Estimates for ideal, clean interfaces

| Crystal | Functional | Remark | Ideal work of separation [J/m^2] |
|---|---|---|---|
| cubic SiC2N4(110)/half-Heusler YPtSb(110) interface | estimated r2SCAN+rVV10 | - | 0.71 |
| Fm-3m Cu(110) on Fm-3m Pb(111) | estimated r2SCAN+rVV10 | - | 1.95 |
| Pm-3m KMgH3(110) on F-43m AlP(100) | estimated r2SCAN+rVV10 | - | 1.15 |
| P42/ncm AuBr(001) on Fddd Sc2S3(001) | estimated r2SCAN+rVV10 | - | 0.28 |
| Td-WTe2(001)/tetragonal Ni2B(101) interface | estimated r2SCAN+rVV10 | - | 1.1 |
| cubic NiMnSb(100)/tetragonal Hf2Ge(211) interface | estimated r2SCAN+rVV10 | - | 3.33 |
| cubic RuAl(100)/SiO2(001) (I-42d) interface | estimated r2SCAN+rVV10 | this method failed a lab check: work of separation | 2.32 |
| fcc Co(110)/orthorhombic IrSi(011) interface | estimated r2SCAN+rVV10 | - | 3.79 |
| tetragonal YPO4(100)/hexagonal CdS(10-10) interface | estimated r2SCAN+rVV10 | - | 0.47 |
| rhombohedral B13C2(01-15)/CsCl-type NdHg(111) interface | estimated r2SCAN+rVV10 | - | 3.05 |
| Cmcm BaZnOS(110) on P-3m1 Pd3P2S8(0001) | estimated r2SCAN+rVV10 | - | 0.26 |
| body-centered tetragonal In(101)/hcp Os(0001) interface | estimated r2SCAN+rVV10 | - | 3 |